These calculated values have been blurred a little, so none is exact

4H-SiC, substitutional O impurity at the C site complexed with a substitutional Sc impurity at the Si site; approximate HSE06 hybrid DFT; transition level below conduction band (+1/0): 0.67 eV